Estimates, from a fitted model

# ML-estimated fundamental band gap [eV]; ML-estimated polycrystalline bulk modulus [GPa]
SrTiS2.4Se0.6 (space group Pnma) = 0.52, 66
Cu2GeS4Tl2 = 1.80, 42.3
Zn3AgPS6 = 2.86, 58
cubic NbTe4Tl3 (space group No. 217) = 1.11, 21.4
CdRbSe3Y = 2.53, 28.0
BiCuOS0.3Se0.7 = 0.86, 84
Zr3Cd3AgF19.95Cl0.05 = 4.52, 41.2
As0.9P0.1 = 0.59, 37.8
In2FeS3.23Se0.77 = 1.31, 45.9
Al0.46In0.54P = 2.30, 78
AsAuGeSe = 0.79, 49.7
tetragonal Cu0.88Ag0.1InS0.15Te1.85 (space group No. 122) = 0.93, 44.3
SiAg2HgSe4 = 1.55, 47.3
Ag2BaSnTe4 = 0.88, 27.7
Cr2C2O3I4 = 1.68, 17.5
Zn4La5.52Yb0.48SeO12 = 3.20, 119
Sr3SmRhS6 = 1.63, 65
BiF2 = 3.54, 63
SrMgSiSe4 = 3.21, 38.5
Mo0.7W0.3S0.28Se1.72 = 1.63, 49.5
Bi2Te1.22S1.78 = 0.27, 40.9
Na3SrMnN3 = 0.92, 55
Ga6MgGe2Se14 (space group P3) = 2.24, 40.1
Ga0.615Cu0.65Si0.03Ge0.345O2 = 2.76, 98